Estimates, from a fitted model

Each compound, then its ML-estimated heat of formation [eV/atom]
Rb5Zn2H9 -0.30
VZnN2 -0.69
YbIO -2.75
selenium disulphide 0.00
Sr5S3ClO12 -2.71
Cmcm Y3WS7 -1.78
IrNa 0.09
Al2In6GaSb8P -0.20
NdMoClO4 -2.68
Tb3NdSe6 -2.13
Ba5Gd8Zn4S21 -2.13
Rb2NaTeBr6Cl -1.31
Be2Si -0.08
Dy3ZrAl2Pd -0.58
P63/mmc NbAl1.56Pd0.44 -0.60
CsF4Ga -3.07
DyInS3 -1.52
AgCBrO -0.49
Rb3HSe -0.87
NaGa7 -0.09
La0.1Sm0.9CoO2.982 -2.61
Tm4Ti4SiO16 -3.59
Na2ZnPtO4 -1.47
SbF5 -2.26